This document contains no calculations or measurements, only machine-learned estimates of what each named method would give. Some random noise has been added.

Based on ML-predicted HSE06, the complex binding energy (sum of the two neutral formation energies minus that of the neutral pair) for a complex of Sn on the Hf sublattice and the Ba_Hf substitutional defect at nearest-neighbour separation in HfSiO4 is estimated at about 0.9 eV.
The ML-predicted HSE06 prediction for the binding energy (separated minus paired, all defects neutral) of the O_N substitutional defect next to the Na_Al substitutional defect in AlN (P63mc) is 5.4 eV.
If ML-predicted r2SCAN+rVV10 is used for the In(101)/ZrC(110) (rock salt structure) stack with S impurities at 1.4e15 cm⁻² between the layers (remark: this method has passed no lab check, and failed one on pairs that react), the resulting work of separation is about 1.47 J/m².
Our ML-predicted HSE06 estimate of the defect-pair binding energy (all species neutral, positive for attraction) for the Sb_O substitutional defect with a single Hf interstitial as its nearest neighbour in wurtzite BeO is 5.10 eV.
Result for F at an interstitial site bound to the vacancy-centred TeV cluster in germanium, ML-predicted HSE06 level, trap binding energy (last interstitial only, all species neutral, positive if trapped): 1.69 eV.
Going by ML-predicted HSE06, the pair binding strength (energy by which the neutral pair lies below its separate neutral constituents) for an extra Fe atom between lattice sites with the Cu-on-Si substitution as its nearest neighbour in Si (Fd-3m) should be about 2.0 eV.
The table lists the ML-predicted r2SCAN segregation energy per atom (most stable interface position minus a position inside the semiconductor) for the Sb-on-Si substitution at the interface of Si(001) with an overlayer of Pb (remark: an idealized interface) as about -0.92 eV.
Here the pair stabilization energy (energy saved by combining two neutral defects into a neutral complex) for Be on the Si sublattice paired with interstitial Zr at nearest-neighbour distance in α-quartz SiO2 is given by ML-predicted HSE06 as 9.97 eV.
The pair stabilization energy (energy saved by combining two neutral defects into a neutral complex) that ML-predicted HSE06 assigns to Mg at a site normally held by Si paired with N occupying one Ge site at nearest-neighbour distance in SiGe, ordered as zinc blende (the real alloy is random) is 2.69 eV.
In the ML-predicted r2SCAN description of the Ni(111)/Ta-ended TaN(0001) (ε-TaN structure) junction incorporating 2.9 S atoms per square nanometre (remark: not checked against measurements), the work of separation is 3.93 J/m².
ML-predicted HSE06 puts the neutral-pair binding energy (positive when the pair is more stable than its separate neutral parts) for one Ru atom in place of a host Al atom and Br substituting for N on neighbouring sites in AlN at 0.9 eV.
The ML-predicted r2SCAN interfacial segregation energy (energy at the preferred interface site, taking the semiconductor interior as zero) for a substitutional Al atom at the interface that Si(001) forms with Sr (remark: an idealized interface) is -1.4 eV.
The predicted relaxed separation energy per unit area for an overlayer of Al3Sc(111) on TiSi2(111) (C49 structure) with 5.8e14 S atoms per square centimetre at the buried interface (remark: this method has passed no lab check, and failed one on pairs that react), using ML-predicted r2SCAN+rVV10, is 1.19 J/m².
In the ML-predicted r2SCAN description of ruthenium diboride-type OsB2(210) coated with Sn(100), with S at 11.7 atoms per nm² at the boundary (remark: not checked against measurements), the relaxed work of separation is 0.3 J/m².
The table lists the ML-predicted r2SCAN dopant segregation energy for substitutional Sn in the interfacial region of ReSi (relaxed from COD 4124670)/Si(111) (remark: an idealized interface) as about -0.4 eV.
The ML-predicted r2SCAN number for the best-site segregation energy of Be at a site normally held by Si at the plane of contact between Ca and Si(001) (remark: an idealized interface) is about -1.9 eV.
Checked the ML-predicted r2SCAN work of separation for Rh(111) in contact with IrO2(110) (rutile structure) across an interface containing Cl at 0.10 monolayer coverage (remark: not checked against measurements) and got 1.2 J/m².
With ML-predicted HSE06, the neutral complex binding energy for a pair of adjacent defects in tetragonal SrTiO3 comprising Re substituting for Ti and the O monovacancy is 1.7 eV.
